amorphous Zr59Ge27Al7In7 oxide; ML-DFT (r2SCAN) (remark: a learned potential made the glass); static relative permittivity ε_r: 16.8
amorphous Al–Si–La–O (17.4 at.% Al, 11.3 at.% Si, 9.1 at.% La and 62.3 at.% O); an ML model of a learned potential; density: 3.67 g/cm³
Ho contact to 3C-SiC (001); ML-DFT (r2SCAN); areal energy density of the interface: 0.82 J/m²
TiN (100) deposited on CeO₂ (110); ML-r²SCAN+rVV10 (remark: this method failed a lab check); work of separation: 1.83 J/m²
interface of β-AlInₓGa₁₋ₓO₃ (x = 0.25) with β-(AlₓGa₁₋ₓ)₂O₃ (x = 0.75) grown on β-Al₀.₂₅In₀.₂₅Ga₁.₅O₃(001); an ML model of a dielectric-dependent hybrid + SOC (remark: this method failed a lab check); conduction band discontinuity ΔE_c (positive if higher in β-Al₁.₅Ga₀.₅O₃): 0.67 eV
Hf₂NbGe₆(001) surface (space group C2/m); ML-DFT (r2SCAN); surface energy: 1.29 J/m²
C₁₅H₁₈INO (space group P1̄), 300 K; ML-DFT (r2SCAN); isotopically pure κ_ph: 1.21 W/(m·K)
Al2MoO5 (space group C2/m); ML-DFT (r2SCAN); effective mass of electrons: 4.8 m_0
YCdPSe (space group P3m1); ML-DFT (r2SCAN); ε_elec from r2SCAN: 8.5
Na₄MnTeO₆ (space group C2); ML-r²SCAN+U; m_h: 18.7 m_0
Sb2Te4MoWSe4 (space group P-1); ML-hybrid DFT (HSE06); predicted band gap: 0.77 eV
Sc₄RhCu₂Zn (space group R3̄m); ML-DFT (r2SCAN); intraband plasma frequency: 4.46 eV